All results below come from a machine-learned surrogate that estimates what the named method would give; none is a calculation or measurement. Some random noise has been added.

Our estimated HSE estimate of the E_bind (neutral pair from neutral constituents, energy released on pairing) for interstitial Ag next to interstitial Ta in zinc-blende SiGe (F-43m, an ordered alloy) is 0.69 eV.
What does estimated HSE give for the pairing energy for neutral defects (isolated defects minus complex) of a W–Sb defect pair (W_La–Sb_La) in rhombohedral lanthanum aluminate? about 1.16 eV.
The value we adopt for the estimated HSE cumulative binding energy of a monovacancy with three As and one Te substituted in its first shell in diamond cubic Si (Fd-3m) (remark: all defects neutral) is about 8.32 eV.
In estimated r2SCAN+rVV10, the film-substrate work of separation (including relaxation, with the impurity remaining on the surface where it is more stable) associated with the Tl(0001)/MoB2(01-12) boundary decorated with O impurities at 1.4e15 cm⁻² (remark: this method has passed no lab check, and failed one on pairs that react) is about 1.60 J/m^2.
Estimated HSE binding energy (positive if they attract) (between neutral defects) for the Fᵢ-Ba_Zr complex in zircon-type ZrSiO₄: 1.97 eV.
Within the estimated r²SCAN approximation, the relaxed work of separation for Ru(0001) in contact with BaO-terminated BaZrO3(001) across an interface containing an amount of O equivalent to 1/3 ML (remark: not checked against measurements) takes the value 0.6 J/m^2.
What does estimated r²SCAN give for the segregation energy (best interface site versus semiconductor bulk, negative values favour pile-up) of C on the Si sublattice at the boundary between SiGe(001) and a film of ScGa (remark: an idealized interface)? about -0.16 eV.
The total neutral-cluster binding energy that estimated HSE assigns to a cluster of three Sn and one Zn substituted next to a vacancy in diamond cubic Si (Fd-3m) is 4.69 eV.
Within estimated HSE, the pair binding energy for neutral defects (isolated defects minus complex) for a substitutional chromium impurity paired with a substitutional lithium impurity in elemental silicon (Si) comes to 1.74 eV.
For Re on Ge's site next to interstitial Au in zinc-blende SiGe (F-43m, an ordered alloy), the estimated HSE binding energy for neutral defects (> 0 is attractive) is about 1.1 eV.
For S on Si's site next to interstitial Ni in diamond cubic Si (Fd-3m), we find the estimated HSE association energy for neutral pair from neutral constituents (energy cost of separating the pair) to be 0.9 eV.
If estimated HSE is used for C at a site normally held by Mo and an adsorbed Ti atom side by side in 1L-MoTe2 (remark: all defects neutral), the resulting defect-pair binding energy is about 4.4 eV.
